Crystal	Symmetry	System	Method	Remark	Result
amorphous Ti46Al38Sb16 oxide	-	-	ML-HSE06 hybrid DFT	a learned potential made the glass	estimated gap with tail states 4.10 eV
TiN(001) on Y2SiO5(001) (X2 oxyorthosilicate structure)	-	-	ML-r²SCAN+rVV10 with HSE06 band edges	-	barrier height ΦBn 2.25 eV
triclinic BaCuTeSeO8 (0 1 0) surface	P-1	-	ML-r2SCAN meta-GGA	-	surface formation energy 0.48 J/m^2
WGe2O6	P-1	(010) surface, from the bulk band edges	ML-HSE06 hybrid DFT	-	IP 6.70 eV
monoclinic AlIrGa2	P2_1/c	Al_i migration, path: the easiest	ML-HSE06 on a learned potential's paths	-	diffusion barrier 0.64 eV
amorphous Ti0.5Nb0.34Ge0.1Ta0.06O2.2	-	-	ML-r²SCAN+rVV10	a learned potential made the glass	elastic modulus 92 GPa
cobalt disilicide (111)–single-layer bismuth telluride interface	-	-	ML-r²SCAN+rVV10 with HSE06 band edges	this method failed a lab check	barrier height ΦBn -0.57 eV
interface of AlAsP (81.25% P) with Al0.875Ga0.125As0.875P0.0625Sb0.0625 grown on GaAs(001)	-	-	ML-HSE06 + SOC	this method failed a lab check	valence band offset of AlAs0.1875P0.8125 with respect to Al0.875Ga0.125As0.875P0.0625Sb0.0625 -0.48 eV
Nb3In/cadmium selenide (10-10) interface	-	-	ML-r2SCAN meta-GGA	-	interfacial energy σ 0.39 J/m^2
trigonal CBi2	P-3	-	ML-r2SCAN meta-GGA	-	αV/3 at 300 K 13.5 ppm/K
CuB6AsPbN4O9	C2/m	(201) surface	ML-r²SCAN+U	-	IP 5.99 eV
amorphous S71Si29	-	-	ML-HSE06 hybrid DFT	a learned potential made the glass	estimated band gap excluding tail states 3.86 eV
cubic silicon(100) grown on orthorhombic calcium sulfate (001)	-	-	ML-r²SCAN+rVV10 with HSE06 band edges	-	valence band offset of Si with respect to CaSO4 4.32 eV
Pt	-	Se at infinite dilution	ML-r2SCAN meta-GGA	-	solution energy referenced to the solute's elemental chemical potential 1.38 eV
ZrNi2Si2/silicon(111) interface, with interfacial Ba	-	-	ML-r²SCAN with HSE06 band edges	this method failed a lab check	barrier height ΦBn 0.40 eV
orthorhombic CaMoOF4	Pbcm	-	ML-r²SCAN+U	-	formation energy per atom -3.16 eV atom⁻¹